Learned estimates of DFT results for known or invented materials (not simulated directly)

an ML model of a learned potential gives amorphous As15Ge13Sb4Se68 a density (d) of 4.18 g/cm^3. an ML model of a learned potential gives glassy Au22Si12Te66 a density (d) of 5.38 g/cm^3. an ML model of a learned potential gives glassy SiO2-Ta2O5-Sc2O3 (15.6 mol% Ta2O5 and 9.4 mol% Sc2O3, balance SiO2) a density (d) of 3.66 g/cm^3. an ML model of a learned potential predicts that glassy Si0.61La0.25Al0.14OxNy (N/(N+O) = 0.4) has a density (d) of 3.91 g/cm^3. an ML model of a learned potential predicts that glassy Ge0.93Sc0.07O1.965 has a density (d) of 3.18 g/cm^3. an ML model of a learned potential gives glassy Si0.62Mg0.38OxNy (N/(N+O) = 0.38) a density (d) of 2.76 g/cm^3. an ML model of a learned potential predicts that glassy Ge33Sb21Se24Te22 has a density (d) of 5.29 g/cm^3. an ML model of a learned potential gives amorphous Si62Sc38 oxynitride with 22% N a density (d) of 2.96 g/cm^3. an ML model of a learned potential predicts that amorphous Al47Ta29As24 oxide has a density (d) of 4.56 g/cm^3. an ML model of a learned potential gives glassy La2O3-doped MgO (18.3 mol% La2O3) a density (d) of 4.36 g/cm^3. an ML model of a learned potential gives glassy Ge21Si17Te62 a density (d) of 4.74 g/cm^3. an ML model of a learned potential gives amorphous Sb11Si8Te54Se27 a density (d) of 5.11 g/cm^3. an ML model of a learned potential gives amorphous Ge6As9Se85 a density (d) of 4.08 g/cm^3. an ML model of a learned potential predicts that glassy As45Se55 has a density (d) of 4.25 g/cm^3. an ML model of a learned potential predicts that glassy As5Ga10Sb5Se80 has a density (d) of 4.42 g/cm^3. an ML model of a learned potential gives amorphous La70Sb30 oxynitride with 22% N a density (d) of 5.67 g/cm^3. an ML model of a learned potential gives amorphous Si62Y29Mo9 oxide a density (d) of 3.26 g/cm^3. an ML model of a learned potential gives glassy As50Ge3S9Se38 a density (d) of 4.10 g/cm^3. an ML model of a learned potential gives glassy As42Se28Te30 a density (d) of 4.83 g/cm^3. an ML model of a learned potential gives glassy Si0.82Sr0.18O1.82 a density (d) of 2.64 g/cm^3. an ML model of a learned potential predicts that glassy Si0.87Sc0.13OxNy (N/(N+O) = 0.18) has a density (d) of 2.54 g/cm^3. an ML model of a learned potential gives glassy As20Ge7Te73 a density (d) of 5.48 g/cm^3. an ML model of a learned potential predicts that glassy As12Ge24Se64 has a density (d) of 3.98 g/cm^3. an ML model of a learned potential predicts that glassy Si0.69Al0.31OxNy (N/(N+O) = 0.33) has a density (d) of 2.69 g/cm^3.